Calculated results with some random noise added

According to approximate HSE06, the Sr-Nb pair (SrZr–NbZr) in monoclinic zirconia (remark: the host may rearrange around Nb_Zr–Sr_Zr(+2); a lower state of Nb_Zr–Sr_Zr(+2) may be missing; the host may rearrange around Nb_Zr–Sr_Zr(+1)) has a (2+/+) CTL above the VBM of 0.15 eV.
According to approximate HSE06, the F-C pair (FO–CSi) in low quartz (silica) has a (+/0) CTL above the VBM of 5.3 eV.
At the approximate HSE06 level, a Ga vacancy (VGa) in InGaZnO4 (IGZO) (P2/m, #10) (compositionally ordered alloy) (remark: the host may rearrange around v_Ga(0); v_Ga can rearrange into a lower defect) shows a (0/3-) CTL above the VBM of 2.26 eV.
According to approximate HSE06, the O-Y pair (O_i–Y_Al) in corundum (alumina) has a (+/0) CTL above the VBM of 1.47 eV.
According to approximate HSE06, Y on Hf's site next to a vacancy of O in HfZrO4 (Pc) (an ordered alloy) has a (+/0) CTL above the VBM of 3.73 eV.
At the approximate HSE06 level, the N-Al pair (NO–AlIn) in bixbyite indium oxide shows a (+/0) CTL above the VBM of 1.95 eV.
At the approximate HSE06 level, the vacancy-C pair (VB–CN) in h-boron nitride (P6_3/mmc, #194) (remark: C_N–v_B(+2) can rearrange into a lower defect; C_N–v_B(+1) can rearrange into a lower defect; C_N–v_B can rearrange into a lower defect) shows a (2+/+) CTL above the VBM of 1.51 eV.
According to approximate HSE06, Ca on Hf's site next to Sc on Hf's site in monoclinic HfO2 (P21/c) (remark: the host may rearrange around Ca_Hf–Sc_Hf(0); the host may rearrange around Ca_Hf–Sc_Hf(-1)) has a (0/-) CTL above the VBM of 1.19 eV.
At the approximate HSE06 level, the F-Mg pair (F_i–Mg_Ga) in α-gallium nitride (remark: Mg_Ga–F_i can rearrange into a lower defect) shows a (0/-) CTL above the VBM of 1.46 eV.
At the approximate HSE06 level, the Te-Si pair (TeAs–SiAl) in zinc-blende aluminum arsenide shows a (2+/0) CTL above the VBM of 1.17 eV.
At the approximate HSE06 level, the Mg-Ga pair (MgGa–GaAs) in zinc-blende gallium arsenide (F-43m, #216) shows a (-/2-) CTL above the VBM of 1.59 eV.
According to approximate HSE06, the C-S pair (C_i–S_C) in 4H-silicon carbide (remark: S_C–C_i(+2) is lower with its parts further apart) has a (2+/+) CTL above the VBM of 0.7 eV.
At the approximate HSE06 level, C on Si's site next to a vacancy of Ge in zinc-blende SiGe (F-43m) (an ordered alloy) (remark: C_Si–v_Ge(0) can rearrange into a lower defect; C_Si–v_Ge(-1) can rearrange into a lower defect) shows a (0/-) CTL above the VBM of 0.44 eV.
At the approximate HSE06 level, B on Si's site next to In on Si's site in diamond cubic Si (Fd-3m) shows a (-/2-) CTL above the VBM of 0.52 eV.
At the approximate HSE06 level, the vacancy-Zr pair (VN–ZrAl) in w-aluminum nitride shows a (+/0) CTL above the VBM of 3.47 eV.
At the approximate HSE06 level, C on Ge's site next to interstitial H in diamond-cubic Ge (Fd-3m) shows a (0/-) CTL above the VBM of 0.28 eV.
According to approximate HSE06, the Si-P pair (SiHf–PSi) in HfSiO4 (hafnium silicate) (I4_1/amd, #141) has a (0/-) CTL above the VBM of 5.53 eV.
According to approximate HSE06, the Fe-C pair (FeGa–CO) in β-gallium oxide (remark: the host may rearrange around C_O–Fe_Ga(+5); C_O–Fe_Ga(+5) may not be converged) has a (5+/3+) CTL above the VBM of 2.01 eV.
At the approximate HSE06 level, the H-F pair (H_i–F_O) in cubic scandium oxide shows a (-/2-) CTL above the VBM of 5.53 eV.